Pt alloyed with H (T = 650 K) by ML-r2SCAN => Gibbs energy of GB segregation -0.13 eV
YLaRb₂Te₄ [P2/m, no. 10] by ML-r2SCAN+rVV10 => hole mass 0.66 m₀
Mg₇Ba₂F₁₈ [Fm3̄m, no. 225], (210) facet by ML-r2SCAN => surface energy 0.76 J m-2
bismuth scandate/PbZrₓTi₁₋ₓO₃ (x = 0.25) heterostructure on BiScO₃(001) by an ML model of a dielectric-dependent hybrid + SOC (remark: this method failed a lab check) => valence band discontinuity ΔEv (positive if higher in BiScO₃) -0.19 eV
Mn₂Ti₃O₉ [C2/c, no. 15], at 300 K by ML-r2SCAN+U => κ_lat without phonon-isotope scattering 5.1 W m⁻¹ K⁻¹
amorphous Se-Ge-Te (29 at.% Ge and 24 at.% Te, balance Se) by ML-r2SCAN+D3 (remark: a learned potential made the glass) => estimated Eg excluding tail states 1.34 eV
Tc₂Li₅Na₅O₁₂ [C2/m, no. 12] by ML-r2SCAN => static dielectric constant ε0 16.3
CrNi2Ir [I4/mmm] by ML-r2SCAN => bare plasma frequency ωpl 4.65 eV
YSbSe2 [R-3m], neutral Se vacancy, Se-rich by ML-r2SCAN+rVV10 => formation energy 2.81 eV
Tl5Cu4Te4 [I4/m], neutral Cu vacancy, Cu-rich by ML-r2SCAN+rVV10 => formation energy -0.05 eV
Sn₂₄H₁₆Cd₂Zr₁₄O₆ [P1̄, no. 2] by ML-r2SCAN+rVV10 => heat of formation -0.79 eV per atom
RhSb₃O₉ [C2/c, no. 15] by ML-r2SCAN => hole mass 5.3 m₀
CeMg3Ag6Sn2Se12 [P21] by ML-r2SCAN+rVV10 => isotopically pure average lattice thermal conductivity at 300 K (r2SCAN, BTE) 0.42 W m⁻¹ K⁻¹
dicopper tin trisulfide (Cu₂SnS₃) [Cmc2₁, no. 36], (110) facet by ML-RPBE => RPBE ΔE_ads(*N) 2.30 eV
amorphous In59Ga22Ta19 oxide by ML-r2SCAN+rVV10 (remark: a learned potential made the glass) => formation energy per atom (E_form) -2.14 eV per atom
Mn₂TaSe₂S₂ [C2/m, no. 12] by ML-r2SCAN => heat of formation -0.95 eV per atom